Properties predicted by machine learning for real and hypothetical materials (not simulated directly):

Q: What does ML-r2SCAN give for Bi2(SeO4)3 in P21/c?
A: The hole density-of-states effective mass is 5.3 m_0.

Q: What does ML-r2SCAN give for CsN3S2O4 in P21/c?
A: The vibrational Helmholtz energy A_vib at 1000 K is -248 meV/atom.

Task: estimate the ML-r²SCAN+rVV10 with HSE06 band edges result for the I-42d ZnSnAs2(100)/P-1 HfZrO4(110) [baddeleyite (110)] heterojunction.
Answer: conduction band offset of ZnSnAs2 with respect to HfZrO4 -1.53 eV

Q: What does ML-r2SCAN give for Cd2AlIO6 in P21/c (at 300 K)?
A: The heat-carrier mean free path (median) is 30.9 nm.

Task: estimate the ML-r2SCAN result for Co2Pt2Cu in C2/m.
Answer: longitudinal sound velocity 4.62 km/s

Task: estimate the ML-HSE06 result for Li3O(OH) in Pnma.
Answer: estimated Eg (direct) 6.40 eV

Q: What does ML-r2SCAN give for Mg2Ir2In (100) in P4222?
A: The direction-averaged surface stress (tensile positive) is 1.20 N/m.

Q: What does ML-r²SCAN+rVV10 give for amorphous Sb35S43Te22 (remark: a learned potential made the glass)?
A: The average bond length is 2.609 Å.